formula	space group	system	functional	remark	result
(SiO$_{2}$)$_{0.726}$(Sc$_{2}$O$_{3}$)$_{0.274}$ glass	-	-	ML-r2SCAN with HSE06's shift	a learned potential made the glass; this method failed a lab check	RI at 633 nm 1.718
C$_{10}$H$_{11}$NSe$_{4}$	P-1	-	ML-r2SCAN+rVV10 shifted to the HSE06 gap	-	589 nm birefringence 1.16
antifluorite dicalcium silicide	-	(111)-oriented surface	ML-r2SCAN	-	average surface stress (f$_{xx}$ + f$_{yy}$)/2 (positive in tension) 0.94 N/m
H$_{4}$SeO$_{5}$	I4/m	-	ML-r2SCAN + SOC	-	VB spin-splitting coefficient α 0.0000 eV Å
Ga$_{3}$AlN$_{4}$	P-43m	point defect Si$_{Ga}$	ML-r2SCAN with HSE06 band edges	further charges may be stable	donor ionization energy (+1/0) 0.03 eV
Ti2VGaC	P4/mmm	-	ML-r2SCAN	-	elastic modulus c$_{44}$ 92.7 GPa
Ga$_{4}$Co$_{5}$	I4/mmm	-	ML-r2SCAN	-	unscreened Drude ħω_p 5.04 eV
GaSb/Hg$_{0.375}$Mg$_{0.625}$S$_{0.8125}$Te$_{0.1875}$ heterojunction on InP(001)	-	-	ML-HSE06 + SOC	-	predicted energy gap of the second layer 1.80 eV
AuCuAs2S4	I-4	-	ML-r2SCAN+rVV10	-	V/N 21.2 Å³/atom
PbMgSrSe$_{4}$	Pbca	-	ML-r2SCAN	-	atomisation energy per atom 3.51 eV atom⁻¹
Pnma PtGe(101) on Fm-3m NbN(100)	-	-	ML-r2SCAN+rVV10	-	ΔΦ (film relative to the substrate) 1.85 eV
thorium diphosphate	R-3	-	ML-r2SCAN	-	hole eff. mass (ab plane) 9.2 m0
Cr$_{2}$NbO$_{8}$	C2/m	-	ML-r2SCAN	-	Debye temperature T$_{D}$ 388 K
RbCaZrF$_{7}$	Pnna	-	ML-r2SCAN shifted to the HSE06 gap	-	optical anisotropy Δn in the long-wavelength limit 0.0124
cubic LaP(100)/chalcopyrite CuAlTe$_{2}$(103) heterointerface	-	-	ML-r2SCAN+rVV10 with HSE06 band edges	-	CBO (film − the substrate) -1.72 eV
tetragonal SnF$_{4}$(001)/hexagonal PbI$_{2}$(0001) [4H polytype] junction	-	-	ML-r2SCAN+rVV10	-	shortest film–substrate distance 3.21 Å
(B$_{2}$O$_{3}$)$_{0.549}$(SiO$_{2}$)$_{0.197}$(Al$_{2}$O$_{3}$)$_{0.09}$(BaO)$_{0.164}$ glass	-	-	ML-r2SCAN+rVV10	a learned potential made the glass	mean nearest-neighbour bond distance 1.770 Å
Bi$_{2}$W$_{2}$O$_{9}$	Pbcn	point defect Cl$_{O}$, at the chemical potential limit most favorable to the defect	ML-r2SCAN with HSE06 band edges	further charges may be stable	formation energy (charge -1, Fermi level at VBM) 6.02 eV
Mo(110) on HfSi(210) (FeB structure)	-	-	ML-r2SCAN+rVV10	-	interface spacing 1.93 Å
Ni$_{2}$PdV	Cmcm	-	ML-r2SCAN	-	universal anisotropy 0.63
RuPd$_{6}$Pt$_{5}$	Immm	-	ML-r2SCAN	-	D(E$_{F}$) 1.33 per eV per atom
Ca$_{14}$Ga$_{18}$SnTe$_{3}$O$_{40}$	I-43m	-	ML-r2SCAN	-	predicted band gap volume deformation potential -3.48 eV
interface between Rh$_{2}$Si and 4H-SiC(0001)	-	-	ML-r2SCAN with HSE06 band edges	this method failed a lab check	barrier height Φ$_{Bp}$ 1.64 eV
Pd5TbSb	P4/mmm	-	ML-r2SCAN	-	volume-specific absorption cross-section σ$_{abs}$/V of a small sphere in H₂O (400–700 nm) 14.5 μm²/μm³